Estimates for ideal, clean interfaces

Q: What does ML-predicted r2SCAN+rVV10 give for R-3m PdCoO₂(01-15)/P6₃/mmc V₂AlC(0001)?
A: The work of separation is 4.7 J/m².